| Formula | Space group | Case | Functional | Result |
|---|---|---|---|---|
| MnCo4Si3 (100) | Amm2 | - | an ML model of the study of adsorption in HSE06+D4 (starting from r2SCAN's structures) | HSE06+D4 adsorption energy of fluorine -0.86 eV |
| Sc4Hf11NbB16 (001) | P4/mmm | - | ML-RPBE | energy of adsorption of CO (GGA-RPBE) -3.22 eV |
| Hf4ZnGa3 (001) | Pmm2 | - | ML-RPBE | E_ad of N using RPBE -1.52 eV |
| Sc5HgTe5 (010) | C2/m | - | an ML model of the study of adsorption in HSE06 (starting from r2SCAN's structures) | E_ads(H) from HSE06 -0.18 eV |
| Fe3CuPd3 (10-1) | P2 | - | ML-RPBE | E_ad of C using RPBE 2.43 eV |
| Ca2CuPdN2 | Pmmm | (114) surface | ML-BEEF-vdW, on RPBE's structures | H adsorption energy (BEEF-vdW) -0.67 eV |
| Rb5Ta2Ga3Te6S10 (110) | I-42d | - | ML-RPBE | E_ad of H using RPBE 0.34 eV |
| YCoNi (10-10) | P-6m2 | - | an ML model of the study of adsorption in HSE06 (starting from r2SCAN's structures) | E_ads(N) from HSE06 -1.49 eV |
| SrAlZr3 (100) | I4mm | - | ML-RPBE | energy of adsorption of NH (GGA-RPBE) -1.74 eV |
| PtIn16Ga15Sb32 (001) | I-4m2 | - | an ML model of the study of adsorption in HSE06 (starting from r2SCAN+rVV10's structures) | E_ads(H) from HSE06 -0.37 eV |
| Ca2Si5Ni5Au (010) | Pmm2 | - | ML-BEEF-vdW, on RPBE's structures | H adsorption energy (BEEF-vdW) -0.38 eV |
| chromium gallium carbide (Cr2GaC) | P6_3/mmc | (0001) surface plane | an ML model of the study of adsorption in HSE06+D4 (starting from r2SCAN's structures) | HSE06+D4 adsorption energy of hydrogen -1.19 eV |
| SrNiZr2N4 | Cmcm | (130) surface | ML-RPBE | E_ad of O using RPBE 0.29 eV |
| Au4Al2GeSi2 (0001) | P31m | - | ML-RPBE | E_ad of O using RPBE 0.34 eV |
| Fe3B2 (201) | P4/mbm | - | an ML model of the study of adsorption in HSE06+D4 (starting from r2SCAN's structures) | HSE06+D4 adsorption energy of oxygen -0.93 eV |
| CsMg3PTe2 (001) | P4_2/mmc | - | ML-RPBE | E_ad of H using RPBE 1.58 eV |